Predictions of a model fitted to DFT for materials that may not exist (not calculations)

ML-DFT-r2SCAN run on As2 Ba1 Mg7 O56 W14 (P21), neutral vacant Mg site, Mg-rich finished: E_form = 9.27 eV
ML-r2SCAN+rVV10 run on Mg4 S3 Te1 (R-3m), neutral vacant S site, S-rich finished: E_form = 4.54 eV
ML-DFT-r2SCAN run on Cu1 Hf1 Nb1 (P4/nmm), neutral vacant Hf site, Hf-rich finished: E_form = 3.37 eV
ML-DFT-r2SCAN run on Ag2 Fe1 S4 Sn1 (I-42m), neutral vacant Fe site, Fe-rich finished: E_form = 1.95 eV
ML-r2SCAN+rVV10 run on Be1 Cd3 Se4 (I-42m), neutral vacant Be site, Be-rich finished: E_form = 3.97 eV
ML-DFT-r2SCAN run on P1 Pd2 Y6 (Immm), neutral vacant P site, P-rich finished: E_form = 3.90 eV
ML-DFT-r2SCAN run on Sr3GeO5 (P21), neutral O vacancy, O-rich finished: E_form = 3.87 eV
ML-r2SCAN+rVV10 run on Cu1 La1 S2 (P21/c), neutral vacant Cu site, Cu-rich finished: E_form = 0.42 eV